Within ML-r2SCAN shifted to the HSE06 gap, lithium magnesium fluoride (LiMg₂F₅) [#63] is found to have an Abbe value of 124.

calcium silver magnesium fluoride (CaAg₂MgF₆) [#14] was studied in ML-r2SCAN shifted to the HSE06 gap, where its Abbe value equals 64.

C32H22As2S4O2 [P-1] was studied in ML-r2SCAN+rVV10 shifted to the HSE06 gap, where its Abbe value equals 11.

Within ML-r2SCAN+rVV10 shifted to the HSE06 gap, B₁₀H₁₀Cl₂ZnN₂O₂ [#15] is found to have an Abbe value of 36.

cesium calcium bromide (CsCaBr₃) [#140] was studied in ML-r2SCAN+rVV10 shifted to the HSE06 gap, where its Abbe value equals 37.

Within ML-r2SCAN shifted to the HSE06 gap, sodalite (Na₄Al₃Si₃O₁₂Cl) is found to have an Abbe value of 67.

Within ML-r2SCAN shifted to the HSE06 gap, CaAl6MoPtO15 [P-31c] is found to have an Abbe value of 14.

V3ScO9 [Cc] was studied in ML-r2SCAN shifted to the HSE06 gap, where its Abbe value equals 17.

Within ML-r2SCAN shifted to the HSE06 gap with spin–orbit coupling, samarium copper oxide (SmCuO₂) [#166] is found to have an Abbe value of 16.

Cs2LiCrH6 [P21/c] was studied in ML-r2SCAN shifted to the HSE06 gap, where its Abbe value equals 29.

Sr₄BiSb₂Pb₂I₃ [#12] was studied in ML-r2SCAN shifted to the HSE06 gap with spin–orbit coupling, where its Abbe value equals 7.

Within ML-r2SCAN+rVV10 shifted to the HSE06 gap, potassium silver gallium chloride (KAgGa₂Cl₈) [#148] is found to have an Abbe value of 44.

KNpIn2H6Pt3Br9 [C2/m] was studied in ML-r2SCAN+rVV10 shifted to the HSE06 gap, where its Abbe value equals 9.

Within ML-r2SCAN shifted to the HSE06 gap, gadolinium tin oxide (Gd₂Sn₂O₇) [#2] is found to have an Abbe value of 37.

Within ML-r2SCAN shifted to the HSE06 gap, RaGe4O9 [Pna21] is found to have an Abbe value of 53.

BaCaOTe [#156] was studied in ML-r2SCAN+rVV10 shifted to the HSE06 gap, where its Abbe value equals 12.

Within ML-r2SCAN shifted to the HSE06 gap, NaLaAs2S6 [F-43m] is found to have an Abbe value of 12.

RaCaAsO(PO₄)₂ [#14] was studied in ML-r2SCAN+U shifted to the HSE06 gap, where its Abbe value equals 54.

AgBS4O14 [P21/c] was studied in ML-r2SCAN shifted to the HSE06 gap, where its Abbe value equals 77.

HfPa2NiF16 [R32] was studied in ML-r2SCAN shifted to the HSE06 gap, where its Abbe value equals 51.

ZnGaAlS4 [I-4] was studied in ML-r2SCAN shifted to the HSE06 gap, where its Abbe value equals 21.

NbB₅O₁₀ [#14] was studied in ML-r2SCAN shifted to the HSE06 gap, where its Abbe value equals 39.

RbKCF6 [P312] was studied in ML-r2SCAN shifted to the HSE06 gap, where its Abbe value equals 115.

Within ML-r2SCAN shifted to the HSE06 gap, TbSbO₄ [#141] is found to have an Abbe value of 39.